# Learned estimates of DFT results (not first-principles results)

crystal & symmetry & system & method & remark & result \\
\hline
AgCrS2 & P-4m2 & chromium self-interstitial (Cr_i), defect formation energy minimized over growth conditions & ML-r²SCAN with HSE06 band edges & further charges may be stable & ΔHf (EF = E_VBM + Eg/2) 2.6 eV \\
AlSCl & P213 & (100) surface & ML-r²SCAN+D4 & - & E_vac − E_VBM 7.2 eV \\
Fe3Na4O8 & P4_132 & - & ML-r2SCAN & - & shear modulus 51 GPa \\
CaSi/AlGaN2(10-10) & - & - & ML-r²SCAN with HSE06 band edges & this method failed a lab check & electron barrier height 1.6 eV \\
(101) BiClSe surface & Pnma & from the bulk band edges & ML-HSE06 & - & E_vac − E_VBM 6.8 eV \\
cubic F2Pb & - & substitutional strontium on the lead site (SrPb) & ML-HSE06 & further charges may be stable & (0/1+) donor level above the valence band 0.7 eV \\
As3Ba2Ca12Sn & I-42m & neutral arsenic vacancy (VAs), As-rich & ML-r²SCAN+rVV10 & - & defect formation enthalpy ΔHf 4.0 eV \\
(30-31) AlFe6Mn surface & P-6m2 & - & ML-r2SCAN & - & surface energy per unit area 2.2 J/m^2 \\
As2CeGdMg2O2 & P4mm & - & ML-r2SCAN & - & predicted band gap 0.3 eV \\
B2CCo2Er & I4/mmm & - & ML-r2SCAN & - & formation energy -0.4 eV per atom \\
Sr0.5Pb0.5SnO3/PbSnO3 heterostructure (substrate: KTaO3(001)) & - & - & an ML model of a dielectric-dependent hybrid+SOC & this method failed a lab check & hole barrier from the first layer into the second layer 0.0 eV \\
C10H12INO6S & P1 & - & ML-r²SCAN+rVV10 & - & hole mass 8 m_0 \\
Mg2PoTe & I-42d & (110) surface & ML-r2SCAN & - & E_vac − E_VBM 5.8 eV \\
BCoMn & Ima2 & - & ML-r2SCAN & - & intrinsic resistivity at 300 K 40 μΩ cm \\
PS2Sc2Tl & P-3m1 & sulfur vacancy (VS) & ML-DD-RSH-CAM & further charges may be stable & (1-/0) acceptor level above the valence band 1.0 eV \\
double-layer AgLaGa2S6 & - & - & ML-r²SCAN+rVV10 & this method failed a lab check & interfacial work of separation 0.35 J/m^2 \\